# Approximate values from a learned model for possibly hypothetical materials

| formula | theory | remark | result |
|---|---|---|---|
| β-(Al₀.₆₂₅Ga₀.₃₇₅)₂O₃/β-Al₀.₂₅In₀.₅Ga₁.₂₅O₃ heterojunction on a (−201) β-AlGaO₃ substrate | an ML model of a dielectric-dependent hybrid + SOC | this method failed a lab check | valence band discontinuity ΔEv (positive if higher in β-Al₁.₂₅Ga₀.₇₅O₃) -0.74 eV |
| β-(Al₀.₃₇₅Ga₀.₆₂₅)₂O₃/β-(Al₀.₇₅Ga₀.₂₅)₂O₃ heterojunction on a (001) β-Ga₂O₃ substrate | an ML model of a dielectric-dependent hybrid + SOC | this method failed a lab check | valence band discontinuity ΔEv (positive if higher in β-Al₀.₇₅Ga₁.₂₅O₃) 0.23 eV |
| β-Al1.25In0.25Ga0.5O3/β-Al1.25Ga0.75O3 on β-AlIn0.25Ga0.75O3(−201) | an ML model of a dielectric-dependent hybrid + SOC | this method failed a lab check | valence band discontinuity ΔEv (positive if higher in β-Al₁.₂₅In₀.₂₅Ga₀.₅O₃) 0.19 eV |
| CaSnO₃/Ba₀.₅Ca₀.₅Hf₀.₅Ti₀.₅O₃ heterojunction on a (001) SrTiO₃ substrate | an ML model of a dielectric-dependent hybrid + SOC | this method failed a lab check | valence band discontinuity ΔEv (positive if higher in CaSnO₃) -0.61 eV |